Compound & Symmetry & System & Method & Remark & Result \\
\hline
Li4Ca2TlAs2P & P3m1 & - & ML-r2SCAN meta-GGA & - & bulk modulus 43.9 GPa \\
Sb$_2$CdF$_8$ & #14 & - & ML-r2SCAN meta-GGA & - & high-frequency dielectric constant ε$_∞$ (r2SCAN) 2.71 \\
Hg13Cd2As8Cl12 & P21/c & - & ML-r²SCAN+rVV10 & - & modulus of rigidity (G) 12.0 GPa \\
amorphous La0.8Si0.2O1.6 on 4H-SiC & - & - & ML-r²SCAN with hybrid band edges & a learned potential made the glass; this method failed a lab check & electron tunneling barrier 0.94 eV \\
Mo(110) on Si3N4(10−10) (α-silicon nitride structure) & - & - & ML-r²SCAN+rVV10 & this method failed a lab check & interface separation energy 3.30 J/m^2 \\
Bi$_2$Ge$_2$O$_7$ & #12 & Al$_\text{Ge}$ & ML-HSE06 hybrid DFT & further charges may be stable & (0/-) level relative to the valence band maximum 0.32 eV \\
SrRaO$_4$ & #15 & strontium diffusion via vacancies, ion charge: 2, path: the easiest & ML-r²SCAN on a learned potential's paths & - & diffusion barrier 1.36 eV \\
SrIrGa2 & Cmcm & (110) surface & ML-r2SCAN meta-GGA & - & work function φ 2.69 eV \\